Machine-learning estimates (not simulated directly).

According to ML-r2SCAN shifted to the HSE06 gap, CsAcS$_{2}$ (P6$_{3}$/mmc) has an α at 589 nm (direct transitions only) of 0 per μm.
According to ML-r2SCAN shifted to the HSE06 gap, C$_{3}$H$_{5}$N$_{9}$O$_{4}$ (P2$_{1}$/m) has an α at 589 nm (direct transitions only) of 0 per μm.
At the ML-r2SCAN+rVV10 shifted to the HSE06 gap level, gallium(III) telluride (Ga$_{2}$Te$_{3}$) (C2/c) shows an α at 589 nm (direct transitions only) of 9 per μm.
At the ML-r2SCAN+U shifted to the HSE06 gap level, Cr$_{3}$Eu(BO$_{3}$)$_{4}$ (C2) shows an α at 589 nm (direct transitions only) of 1 per μm.
According to ML-r2SCAN+U shifted to the HSE06 gap, MnCdCo2F8 (Cmmm) has an α at 589 nm (direct transitions only) of 0 per μm.
According to ML-r2SCAN+rVV10 shifted to the HSE06 gap, MgSiGeSe$_{5}$ (P$\bar{1}$) has an α at 589 nm (direct transitions only) of 0 per μm.
At the ML-r2SCAN+U+rVV10 shifted to the HSE06 gap level, Mn$_{2}$Al$_{2}$H$_{2}$PbI$_{16}$ (P$\bar{6}$m2) shows an α at 589 nm (direct transitions only) of 5 per μm.
At the ML-r2SCAN+rVV10 shifted to the HSE06 gap level, C$_{7}$H$_{12}$AgNO$_{3}$S (C2) shows an α at 589 nm (direct transitions only) of 0 per μm.
According to ML-r2SCAN shifted to the HSE06 gap + SOC, lanthanum(III) telluride (La$_{2}$Te$_{3}$) (R$\bar{3}$) has an α at 589 nm (direct transitions only) of 5 per μm.
According to ML-r2SCAN shifted to the HSE06 gap + SOC, KLiZnPo$_{2}$ (I$\bar{4}$m2) has an α at 589 nm (direct transitions only) of 11 per μm.
At the ML-r2SCAN+rVV10 shifted to the HSE06 gap level, C$_{18}$H$_{17}$BrN$_{2}$O$_{2}$ (P2$_{1}$) shows an α at 589 nm (direct transitions only) of 0 per μm.
At the ML-r2SCAN shifted to the HSE06 gap level, AlB$_{15}$Se$_{16}$ (Cm) shows an α at 589 nm (direct transitions only) of 0 per μm.
According to ML-r2SCAN shifted to the HSE06 gap, SrZr$_{7}$As$_{6}$O$_{30}$ (Imma) has an α at 589 nm (direct transitions only) of 0 per μm.
At the ML-r2SCAN shifted to the HSE06 gap level, Cs$_{4}$Mg$_{3}$F$_{10}$ (Pc) shows an α at 589 nm (direct transitions only) of 0 per μm.
According to ML-r2SCAN shifted to the HSE06 gap, H$_{2}$Sm$_{2}$CeO$_{6}$ (C2/m) has an α at 589 nm (direct transitions only) of 0 per μm.
According to ML-r2SCAN+U shifted to the HSE06 gap, Cu$_{3}$Fe$_{3}$(AsO$_{4}$)$_{4}$ (P2$_{1}$/c) has an α at 589 nm (direct transitions only) of 0 per μm.